ML estimates for real and hypothetical materials:

At the ML-r2SCAN with HSE06 band edges level, a platinum monogermanide/InAlP2(110) Schottky junction (remark: this method failed a lab check) shows a φ_Bn of 1.22 eV.

At the ML-r2SCAN with HSE06 band edges level, a ScNi2Ga/N-terminated diamond(111) Schottky junction (remark: this method failed a lab check) shows a φ_Bn of 0.60 eV.

At the ML-r2SCAN with HSE06 band edges level, a Hf2Ga3/gallium nitride (000-1) Schottky junction (remark: this method failed a lab check) shows a φ_Bn of 1.07 eV.

According to ML-r2SCAN with HSE06 band edges, NbPt2 on AlSb(110) (remark: this method failed a lab check) has a φ_Bn of 0.99 eV.

At the ML-r2SCAN with HSE06 band edges level, EuSi2 on AlN(10-10) (remark: this method failed a lab check) shows a φ_Bn of 2.34 eV.

At the ML-r2SCAN with HSE06 band edges level, HfAl3 on c-BN(110) (remark: this method failed a lab check) shows a φ_Bn of 2.73 eV.

According to ML-r2SCAN with HSE06 band edges, a niobium diboride/aluminum nitride (10-10) Schottky junction (remark: this method failed a lab check) has a φ_Bn of 2.54 eV.

According to ML-r2SCAN with HSE06 band edges, HfNi2Ga on AlGaAs2(110) (remark: this method failed a lab check) has a φ_Bn of 0.81 eV.

At the ML-r2SCAN with HSE06 band edges level, a dihafnium silicide/AlGaAs2(110) Schottky junction (remark: this method failed a lab check) shows a φ_Bn of 0.71 eV.

According to ML-r2SCAN with HSE06 band edges, a LaPd3/gallium nitride (10-10) Schottky junction (remark: this method failed a lab check) has a φ_Bn of 1.10 eV.

According to ML-r2SCAN with HSE06 band edges, WGe2 on 4H-SiC(000-1) (remark: this method failed a lab check) has a φ_Bn of 1.67 eV.

At the ML-r2SCAN with HSE06 band edges level, a ZrOs/CdZnTe2(001) Schottky junction (remark: this method failed a lab check) shows a φ_Bn of 0.67 eV.

According to ML-r2SCAN with HSE06 band edges, a lanthanum dihydride/Ga2AsSb(001) Schottky junction (remark: this method failed a lab check) has a φ_Bn of -0.18 eV.

At the ML-r2SCAN with HSE06 band edges level, ZrIr2 on InGaAs2(001) (remark: this method failed a lab check) shows a φ_Bn of -0.14 eV.

According to ML-r2SCAN with HSE06 band edges, a Hf2Ni/aluminum nitride (000-1) Schottky junction (remark: this method failed a lab check) has a φ_Bn of 1.52 eV.

At the ML-r2SCAN with HSE06 band edges level, NiBi2 on AlP(110) (remark: this method failed a lab check) shows a φ_Bn of 0.81 eV.

At the ML-r2SCAN with HSE06 band edges level, a CoGa3/Ga2AsSb(001) Schottky junction (remark: this method failed a lab check) shows a φ_Bn of 0.15 eV.

According to ML-r2SCAN with HSE06 band edges, a Ta5Sb4/AlGaAs2(110) Schottky junction (remark: this method failed a lab check) has a φ_Bn of 0.99 eV.

According to ML-r2SCAN with HSE06 band edges, a platinum digermanide/zinc oxide (10-10) Schottky junction (remark: this method failed a lab check) has a φ_Bn of 0.07 eV.

At the ML-r2SCAN with HSE06 band edges level, a manganese monosilicide/AlGaN2(000-1) Schottky junction (remark: this method failed a lab check) shows a φ_Bn of 0.92 eV.

According to ML-r2SCAN with HSE06 band edges, a ScPd/InGaAs2(001) Schottky junction (remark: this method failed a lab check) has a φ_Bn of -0.29 eV.

At the ML-r2SCAN with HSE06 band edges level, a PdPb2/silicon(001) Schottky junction, with S segregated at the interface (remark: this method failed a lab check) shows a φ_Bn of 0.55 eV.

According to ML-r2SCAN with HSE06 band edges, a HfZn2/cadmium telluride (110) Schottky junction (remark: this method failed a lab check) has a φ_Bn of 0.05 eV.

According to ML-r2SCAN with HSE06 band edges, a LaIr2/diamond(110) Schottky junction (remark: this method failed a lab check) has a φ_Bn of 4.07 eV.